Surrogate-model predictions

AuSn4 (010) [Ccce]/HfC (100) [Fm-3m] interface / ML-estimated r²SCAN+rVV10 / work per unit area to separate the interface into two free surfaces: 1.7 J/m2
Zr(0001) on LaB6(111) (calcium hexaboride structure) / ML-estimated r²SCAN+rVV10 (remark: this method has passed no lab check, and failed one on pairs that react) / reversible work per unit area to separate the interface into two free surfaces: 3 J/m2
Pm-3m ScPt(111) on F-43m ZnSe(110) / ML-estimated r²SCAN+rVV10 (remark: this method failed a lab check: work of separation) / work per unit area to separate the interface into two free surfaces: 1.4 J/m2
BiInO3 (010) [Pna21]/B6As (10-11) [R-3m] interface / ML-estimated r²SCAN+rVV10 / work per unit area to separate the interface into two free surfaces: 2.8 J/m2
VB2 (10-11) [P6/mmm]/Ti3SiC2 (0001) [P63/mmc] interface / ML-estimated r²SCAN+rVV10 / work per unit area to separate the interface into two free surfaces: 4.7 J/m2
SnSb2Te4 (0001) [R-3m]/CdCl2 (0001) [R-3m] interface / ML-estimated r²SCAN+rVV10 / work per unit area to separate the interface into two free surfaces: 0.2 J/m2
BaMoO3 (110) [Pm-3m]/Mo3Ga (110) [Pm-3n] interface / ML-estimated r²SCAN+rVV10 / work per unit area to separate the interface into two free surfaces: 2.5 J/m2
Fm-3m Rb2O(110) on Fd-3m Si(111) / ML-estimated r²SCAN+rVV10 / work per unit area to separate the interface into two free surfaces: 1.8 J/m2
Fm-3m Cu(111) on Pm-3n Nb3Sn(111) / ML-estimated r²SCAN+rVV10 / work per unit area to separate the interface into two free surfaces: 3.2 J/m2
Pd (001)–4H-type SiC (11−20) interface / ML-estimated r²SCAN+rVV10 (remark: this method failed its lab check) / reversible work per unit area to separate the interface into two free surfaces: 3.5 J/m2
C2/m TaTe2(20-1) on F-43m LuNiSb(110) / ML-estimated r²SCAN+rVV10 (remark: this method failed a lab check: work of separation) / work per unit area to separate the interface into two free surfaces: 1 J/m2
NbAs (103) [I41md]/Sn (101) [I41/amd] interface / ML-estimated r²SCAN+rVV10 / work per unit area to separate the interface into two free surfaces: 1.2 J/m2
C2/m Nb6C5(11-1) on P42/nmc ZrO2(101) / ML-estimated r²SCAN+rVV10 (remark: this method failed a lab check: work of separation) / work per unit area to separate the interface into two free surfaces: 2 J/m2
BaMg2Sb2 (0001) [P-3m1]/GaAs (100) [F-43m] interface / ML-estimated r²SCAN+rVV10 / work per unit area to separate the interface into two free surfaces: 0.9 J/m2
YIr2 (111) [Fd-3m]/GeO2 (100) [P42/mnm] interface / ML-estimated r²SCAN+rVV10 (remark: this method failed a lab check: work of separation) / work per unit area to separate the interface into two free surfaces: 2.3 J/m2
TiW (100) [Fd-3m] [bcc (100)]/YSi2 (001) [I41/amd] interface / ML-estimated r²SCAN+rVV10 / work per unit area to separate the interface into two free surfaces: 3.7 J/m2
NbPd3 (001) [I4/mmm]/MgTiO3 (10-14) [R-3] interface / ML-estimated r²SCAN+rVV10 (remark: this method failed a lab check: work of separation) / work per unit area to separate the interface into two free surfaces: 1.8 J/m2
Ti2C (110) [Fd-3m]/MgO (100) [Fm-3m] interface / ML-estimated r²SCAN+rVV10 (remark: this method failed a lab check: work of separation) / work per unit area to separate the interface into two free surfaces: 1.5 J/m2
Ru5Si3 (010) [Pbam]/YCu5 (10-10) [P6/mmm] interface / ML-estimated r²SCAN+rVV10 / work per unit area to separate the interface into two free surfaces: 3.9 J/m2
F-43m GaN(111)B on Fdd2 PtF4(100) / ML-estimated r²SCAN+rVV10 / work per unit area to separate the interface into two free surfaces: 1.9 J/m2
Im-3m Na(110) on P4/mbm Nb3B2(111) / ML-estimated r²SCAN+rVV10 / work per unit area to separate the interface into two free surfaces: 1.6 J/m2
Cd (10-11) [P63/mmc]/Ta (110) [Im-3m] interface / ML-estimated r²SCAN+rVV10 / work per unit area to separate the interface into two free surfaces: 2.8 J/m2
P-3m1 Ta2C(01-11) on Pbcn Mo2C(101) / ML-estimated r²SCAN+rVV10 / work per unit area to separate the interface into two free surfaces: 4.3 J/m2
Nb6C5 (11-1) [C2/m]/YPt2 (111) [Fd-3m] interface / ML-estimated r²SCAN+rVV10 / work per unit area to separate the interface into two free surfaces: 3.4 J/m2